ML-hybrid DFT (HSE06) predicts that BeW2N4 [R3m] has an electronic permittivity of 11.1.
ML-hybrid DFT (HSE06) gives a substitutional nitrogen impurity at the oxygen site (NO) in Sc2MoO6 [P212121] (remark: further charges may be stable) a transition level above valence band (0/-1) of 1.92 eV.
ML-DFT (r2SCAN) predicts that K2Ni(CN)4 [P21] has an estimated band gap of 2.55 eV.
ML-DFT (r2SCAN) gives Rb3Ru4Pb4AuS2O22 [R3] a formation energy of -1.38 eV/atom.
ML-r2SCAN+rVV10 gives a film of Re (0001) on Al-terminated Ti2AlN (0001) (remark: this method failed a lab check) a work of separation of 4.34 J/m².
ML-DFT (r2SCAN) predicts that ruthenium containing dissolved nickel at 800 kelvin has a free energy of segregation to grain boundaries of -0.38 eV.
an ML model of the study of a defect (r2SCAN+rVV10, against HSE06's band edges) predicts that interstitial H in Cu2CdGeTe2Se2 [C2] (remark: further charges may be stable) has a defect's formation energy in mid-gap, under the growth that favours it of 1.67 eV.
ML-r2SCAN with HSE06's shift gives amorphous Hf95Ni5 oxynitride with 56% N (remark: a learned potential made the glass; this method failed a lab check) an estimated Tauc gap of 3.06 eV.
ML-r2SCAN+rVV10 predicts that glassy YHfOxNy (Y:Hf = 61:39, O:N = 59:41) (remark: a learned potential made the glass) has a density of 6.89 g/cm³.
ML-DFT (r2SCAN) predicts that glassy Zr0.46Hf0.37Sn0.17O2 (remark: a learned potential made the glass) has a static dielectric constant of 20.0.
ML-DFT (r2SCAN) predicts that crystalline AlMo/amorphous HfO2 (remark: a learned potential made the glass) has a unrelaxed work of separation of 2.43 J/m².
ML-r2SCAN+rVV10 with HSE06 band edges predicts that rhombohedral Sr2NI (10-14) deposited on trigonal GeO2 (10-10), lattice match 2 has a valence offset (film less substrate) of 3.55 eV.
ML-DFT (r2SCAN) gives BeNi2As2 [I4/mmm] an estimated band gap of 0.00 eV.
ML-r2SCAN+rVV10 gives the (100) face of Sr2RhO5 [I41/amd] (from the bulk band edges) an ionization potential of 5.42 eV.
ML-r2SCAN and HSE06 predicts that Zn7BeTeSe7 [R3m] has a static dielectric constant of 8.9.
ML-DFT (r2SCAN) predicts that AlSb/amorphous Al2O3 (remark: a learned potential made the glass) has a unrelaxed work of separation of 1.50 J/m².
ML-DFT (r2SCAN) predicts that melt-quenched amorphous Al25Si28Ta28Ti19 (remark: a learned potential made the glass) has a density of 7.73 g/cm³.
ML-r2SCAN+rVV10 gives 1L-SnO on a NbN (100) electrode a unrelaxed work of separation of 1.16 J/m².
ML-r2SCAN+D4 gives Sc6Rh17Se3S15 [Pm-3m] a bulk modulus of 154 GPa.
ML-DFT (r2SCAN) predicts that glassy Ca0.81B0.19O1.095 (remark: a learned potential made the glass) has a static dielectric constant of 12.3.
ML-DFT (r2SCAN) gives CaZn2Sb2 [P-3m1] a plasma frequency of 1.25 eV.
ML-DFT (r2SCAN) gives the (001) face of GdMoO4Cl [C2/m] (from the bulk band edges) an ionization potential of 8.54 eV.
ML-DFT (r2SCAN) predicts that BaSc2In2O7 [P42/mnm] (remark: without LO-TO splitting) has a highest zone-center phonon of 710 cm-1.
ML-DFT (r2SCAN) gives Ru5AlSn4 [P4/mmm] a formation energy of -0.21 eV/atom.